Estimates for ideal, clean interfaces

* hexagonal NbN(10-10) on top of Co2MnSi(110): ML-predicted r2SCAN+rVV10 ideal work of separation 2.28 J m⁻²
* Au(001) on a BeO(10−10) (wurtzite structure) substrate: ML-predicted r2SCAN+rVV10 (remark: this method failed a lab check: a work of adhesion's change between two substrates) ideal work of separation 0.62 J m⁻²
* YIr2(100) on top of cubic ZrO2(110): ML-predicted r2SCAN+rVV10 (remark: this method failed a lab check: work of separation) ideal work of separation 2.2 J m⁻²
* P63/mmc Ru2B3(10-12) on Fm-3m Al(100): ML-predicted r2SCAN+rVV10 ideal work of separation 3.87 J m⁻²